Rh(111) on top of Ti-terminated CaTiO₃(010) (orthorhombic perovskite type) / ML-r²SCAN+rVV10 with HSE06 band edges / Φ_Bn: 0.82 eV
Au(001) on top of WO₃(001) (monoclinic tungsten trioxide type) / ML-r²SCAN+rVV10 with HSE06 band edges / Φ_Bn: 0.38 eV
In(101) on top of YPO₄(100) (zircon type) / ML-r²SCAN+rVV10 with HSE06 band edges / Φ_Bn: 3.18 eV
RuAl(110) on Sc2Si2O7(110) (thortveitite structure) / ML-r²SCAN+rVV10 with HSE06 band edges / Φ_Bn: 1.99 eV
Zn(0001) on top of AlF₃(112̄0) (rhombohedral trifluoride type) / ML-r²SCAN+rVV10 with HSE06 band edges / Φ_Bn: 1.31 eV
TiN(001) on top of SrMoO₄(001) (scheelite type) / ML-r²SCAN+rVV10 with HSE06 band edges / Φ_Bn: 0.44 eV
CuZn(110) on top of HfGeO₄(001) (scheelite type) / ML-r²SCAN+rVV10 with HSE06 band edges / Φ_Bn: 1.71 eV
Ir(111) on Sc2O3(110) (bixbyite structure) / ML-r²SCAN+rVV10 with HSE06 band edges / Φ_Bn: 2.77 eV
Pd(001) on top of NaTaO₃(001) (orthorhombic perovskite type) / ML-r²SCAN+rVV10 with HSE06 band edges / Φ_Bn: 0.81 eV
Ba(110) on top of BaWO₄(101) (scheelite type) / ML-r²SCAN+rVV10 with HSE06 band edges / Φ_Bn: 0.73 eV
Mg(0001) on top of BiOCl(001) (matlockite type) / ML-r²SCAN+rVV10 with HSE06 band edges / Φ_Bn: -0.28 eV
TiN(001) on top of LaInO₃(010) (orthorhombic perovskite type) / ML-r²SCAN+rVV10 with HSE06 band edges / Φ_Bn: 1.00 eV
Rh(111) on top of Al₂SiO₅(001) (andalusite type) / ML-r²SCAN+rVV10 with HSE06 band edges / Φ_Bn: 3.97 eV
CuAu(101) on top of Sr-terminated SrHfO₃(101) (orthorhombic perovskite type) / ML-r²SCAN+rVV10 with HSE06 band edges / Φ_Bn: 2.98 eV
Ta(110) on top of CaCO₃(101̄4) (calcite type) / ML-r²SCAN+rVV10 with HSE06 band edges / Φ_Bn: 2.81 eV
CuZn(110) on top of Nb₂O₅(111) (B-type pentoxide type) / ML-r²SCAN+rVV10 with HSE06 band edges / Φ_Bn: 0.49 eV
Pb(001) on top of ThO₂(111) (fluorite type) / ML-r²SCAN+rVV10 with HSE06 band edges / Φ_Bn: 2.60 eV
Ni(111) on top of CaTiO₃(100) (orthorhombic perovskite type) / ML-r²SCAN+rVV10 with HSE06 band edges / Φ_Bn: 0.24 eV
Fe(110) on SnO2-ended BaSnO3(001) (cubic perovskite structure) / ML-r²SCAN+rVV10 with HSE06 band edges / Φ_Bn: -0.39 eV
Ir(001) on top of AlF₃(011̄2) (rhombohedral trifluoride type) / ML-r²SCAN+rVV10 with HSE06 band edges / Φ_Bn: 2.75 eV
K(110) on top of Ga₂O₃(112̄0) (corundum structure) / ML-r²SCAN+rVV10 with HSE06 band edges / Φ_Bn: 0.00 eV
Hf(0001) on top of Y₂SiO₅(1̄11) (X2 oxyorthosilicate type) / ML-r²SCAN+rVV10 with HSE06 band edges / Φ_Bn: 1.98 eV
Ni(111) on top of In₂O₃(110) (bixbyite structure) / ML-r²SCAN+rVV10 with HSE06 band edges / Φ_Bn: -0.11 eV
Co(0001) on top of Ca-terminated CaSnO₃(010) (orthorhombic perovskite type) / ML-r²SCAN+rVV10 with HSE06 band edges / Φ_Bn: 0.52 eV